Formula  Space group  Method  Electronic dielectric constant
Bi2(TiO3)3  I213, #199  ML-HSE  5.37